Estimates, from a fitted model

Columns: ML-estimated average volume per atom [Å³/atom]; ML-estimated formation energy [eV per atom]
MnC5BBr2O5 | 18.25 -0.93
ZnVBS5 | 19.74 -0.77
monoclinic Sr2DyPO6 (#14) | 13.10 -3.41
orthorhombic TlHg3As2I3 (#57) | 31.6 -0.28
Dy2ErGe3Rh2Ru | 18.38 -0.94
Sr6H5SN2OF3 | 15.90 -2.04
cerium niobium carbide Ce2Nb2C3 | 15.81 -0.62
SmCoAg | 19.38 -0.18